Rough figures, taken from calculations and perturbed at random.

In the case of an Al-on-Si substitution complexed with an interstitial H atom (Al_Si–H_i) in α-quartz SiO2 (P3_221), the complex binding energy (energy cost of separating the pair) for (Al_Si-H_i) (q = +1) formed from Al_Si (q = 0) + H_i (q = +1) from approximate hybrid DFT (HSE06) is 0.25 eV.
The approximate DFT (r2SCAN) result for the segregation free energy at grain boundaries (ΔF_seg) of the Ba impurity in Ta at T = 700 K is -1.76 eV.
Based on approximate DFT (r2SCAN), the energy of segregation from the silicon interior to the interface for Sn in place of Ge or Si at the interface of Ge on Si(001) (0.84×10¹⁴ per cm²) is estimated at 0.0 eV.
What does approximate DFT (r2SCAN) give for the ε(+/0) − E_v of a Fe-on-Ga substitution complexed with a Li-on-Ga substitution (Fe_Ga–Li_Ga) in GaN? about 0.49 eV.
The work of separation W_sep for a ferroelectric orthorhombic zirconia(110)/rhombohedral magnesium titanate (10-14) stack, according to approximate r2SCAN+rVV10, is 1.93 J/m².
Going by approximate hybrid DFT (HSE06), the complex binding energy (energy cost of separating the pair) for neutral defects for a Re-on-W substitution complexed with an interstitial H atom (Re_W–H_i) in 2H-WSe2 (remark: the donor level of Re_W is probably too deep) should be 0.68 eV.
When the junction between InGaSb (43.75% In) and indium antimonide grown on In0.6875Al0.3125Sb(001) (remark: a layer has next to no gap) is treated with approximate HSE06 + spin-orbit coupling, the ΔE_v (In0.4375Ga0.5625Sb relative to InSb) is about 0.21 eV.
The approximate hybrid DFT (HSE06) value of the barrier to migration in the [1 0 0] direction for the C–vacancy pair moving on the O sublattice in zircon-type ZrSiO4 (charge state 0) (remark: In r2SCAN a form with the empty site further from the guest, or the host further rearranged, lies up to 0.8 eV below the lowest compact form) is about 1.5 eV.
Within the approximate DFT (r2SCAN) approximation, the ε(2-/3-) − E_v for a lanthanum–oxygen divacancy (V_La–V_O) in hexagonal La2O3 takes the value about 4.39 eV.
Property: dopant energy at the interface relative to that in bulk Si0.5Ge0.5; system: Cu in an interfacial interstitial site of the Si0.5Ge0.5/Ge(001) heterostructure (sheet concentration of 1.55×10¹⁴ atoms/cm²) (remark: another sort of site lies lower; the alloy is an ordered stand-in); approximate hybrid DFT (HSE06) value: 0.0 eV.
[approximate r2SCAN+rVV10 with HSE06 band edges] The ΔE_v (ScVO4 relative to GaP) for tetragonal scandium vanadate (101) deposited on cubic gallium phosphide (110) is -2.8 eV.
The approximate dielectric-dependent hybrid + spin-orbit coupling ΔE_c (BiGa0.25In0.75O3 relative to LaInO3) for the junction between lanthanum indate and BiGa0.25In0.75O3 grown on BiGa0.25In0.75O3(001) (remark: this method failed a lab check: barrier for electrons) is -0.57 eV.
The predicted dopant energy at the interface relative to that in bulk GaSb for Se in place of Sb at the interface of InAs on GaSb(001) (1.33×10¹⁴ per cm²), using approximate DFT (r2SCAN), is -0.20 eV.
System: a C-on-O substitution (C_O) in ferroelectric orthorhombic HfO2 (remark: the host may rearrange around C_O(+6); C_O(+6) may not be converged; the host may rearrange around C_O(+4)); functional: approximate hybrid DFT (HSE06); E_c − ε(6+/4+): 3.2 eV.
